Estimated by a model fitted to DFT

compound & symmetry & case & theory & remark & result \\
\hline
rutile TiO2 & - & complex of a Se atom occupying an O site and a Ta_Ti substitution & ML-HSE06 & - & fixed-charge binding energy (q = +6) -0.11 eV \\
monoclinic ZrO2 & P21/c & complex of Li at an interstitial site and Sr on the Zr sublattice at nearest-neighbour separation & estimated HSE06 & - & binding energy for Sr_Zr(0) + Li_i(+1) → Sr_Zr–Li_i(+1) 0.34 eV \\
c-Si & - & one Cr atom in an interstitial position with the Na interstitial as its nearest neighbour & ML-HSE06 & shallow levels aren't counted & energy of the +2/+1 transition above the valence band top 0.66 eV \\
wurtzite ZnO & - & nearest-neighbour configuration of Mg occupying one Zn site and the N_O substitutional defect & surrogate HSE06 & - & binding energy of the neutral pair 0.01 eV \\
hexagonal La2O3 & - & Sb substituting for La in the first coordination shell of Re at a site normally held by La & ML-predicted HSE06 & shallow levels aren't counted & location of ε(+2/+1) above the valence band edge 3.17 eV \\
wurtzite AlN & - & As_N-P_N pair & ML-estimated HSE06 & shallow levels aren't counted & ε(+3/+2) above the valence band maximum 0.37 eV \\
crystalline InGaZnO4, with Ga and Zn ordered in rows & - & Ta_Ga substitution next to a F_i interstitial & surrogate HSE06 & - & binding energy when E_F lies at mid-gap 1 eV \\
4H-SiC & P63mc & Cr_C-Se_Si pair & ML-HSE06 & - & binding energy (positive if they attract) (Cr_C(0) + Se_Si(0) → Cr_C–Se_Si(0)) 1.5 eV \\
monoclinic HfO2 & P21/c & complex of Y substituting for Hf and interstitial N & ML-HSE06 & - & complex binding energy for total charge -2 -0.04 eV \\
tetragonal SrTiO3 & - & nearest-neighbor pair of interstitial Fe and Ca replacing a Sr atom & ML-estimated HSE06 & - & binding energy associated with Ca_Sr(0) + Fe_i(+1) → Ca_Sr–Fe_i(+1) 0.02 eV \\
Al2O3 & C2/m & Cd_Al + V_Al complex [-4], θ-phase & ML-predicted HSE06 & - & energy barrier for diffusion (excluding formation) 2.44 eV \\
zinc-blende GaP & - & S_i with charge +1 & ML-estimated r2SCAN & - & rate-limiting migration barrier 1.24 eV \\